Output of a DFT surrogate for real and hypothetical materials (not calculations)

With ML-HSE06 + SOC, we obtain for the Cd₀.₆₈₇₅Zn₀.₃₁₂₅Te/Mg₀.₇₅Zn₀.₂₅Te interface (substrate: MgTe(001)) (remark: this method failed a lab check) a VBM of the first layer relative to the second layer of 0.53 eV.
Calculations on the Ga₀.₃₁₂₅Al₀.₆₈₇₅As/Al₀.₇₅In₀.₂₅As interface (substrate: InP(001)) with ML-HSE06 + SOC (remark: this method failed a lab check) yield a VBM of the first layer relative to the second layer of 0.13 eV.